ML estimates for possibly hypothetical materials

Crystal; Symmetry; Functional; Predicted band gap [eV]
CsCuThTe3; Cmcm, No. 63; ML-hybrid DFT (HSE06); 1.78
BaBeS2; Pnma; ML-hybrid DFT (HSE06); 3.27
C6H8Br2F4N4Pt; C2/c, No. 15; ML-hybrid DFT (HSE06); 3.42
Ba2PdO4; Pbam, No. 55; ML-hybrid DFT (HSE06); 1.95
Ca2TlOsO6; P21/c, No. 14; ML-hybrid DFT (HSE06); 1.79
Sr3LaO4; I4/mmm, No. 139; ML-hybrid DFT (HSE06); 0.00
KBi3; Pm-3m, No. 221; ML-hybrid DFT (HSE06); 0.00
SnBi6Sb2Se; Imm2, No. 44; ML-hybrid DFT (HSE06); 0.00
Ba4La3Mg2InGa2Te15; P-1; ML-hybrid DFT (HSE06); 1.54
NaCuTiS3; Pnma, No. 62; ML-GW (G0W0 from r2SCAN); 0.74
Rb4Li4Cu2Ga2Se5S3; P1, No. 1; ML-G0W0 with spin-orbit coupling; 2.99
La6SiN4; Cmcm, No. 63; ML-hybrid DFT (HSE06); 0.00
Ca3YSe4; Cmmm, No. 65; ML-hybrid DFT (HSE06); 0.00
Ac2Mg2O5; P42/mnm, No. 136; ML-hybrid DFT (HSE06); 4.43
PbEuSb2; I-42d; ML-HSE06+D3; 0.00
Ti3HSe3; P21/m, No. 11; ML-hybrid DFT (HSE06); 0.00
CsH3Au2C3F; Pmma; ML-DD-r2SCANH with spin-orbit coupling; 3.12
Cs3Cd3CuSe4S4; Ibam, No. 72; ML-hybrid DFT (HSE06); 2.10
BaGaTaO5; C2/c, No. 15; ML-hybrid DFT (HSE06); 5.09
C18H18BFO; P-1, No. 2; ML-hybrid DFT (HSE06); 3.61
BaCuSF; P4/nmm; ML-DD-r2SCANH with spin-orbit coupling; 3.15
AgGaSiO4; I-4; ML-hybrid DFT (HSE06); 3.59
CuCd2AlS4; Cm, No. 8; ML-hybrid DFT (HSE06); 1.65
Ba2P2O7; C2/c, No. 15; ML-hybrid DFT (HSE06); 6.90
Ca4ZnO5; I4; ML-hybrid DFT (HSE06); 4.94
P3O7(OH); P21/m, No. 11; ML-hybrid DFT (HSE06); 7.70
Bi2CuCrS5; Cmc21; ML-hybrid DFT (HSE06); 1.05
YLuW2N6; R3c; ML-G0W0 with spin-orbit coupling; 2.30
Na2TlSbBr6; R3, No. 146; ML-hybrid DFT (HSE06); 3.20
BaMgSiO4; P63, No. 173; ML-evGW0; 7.63
Fe2CoAs2Rh3Se8; P-3m1, No. 164; ML-HSE06+D3; 0.22
LaMoO4Br; Pc, No. 7; ML-hybrid DFT (HSE06); 2.97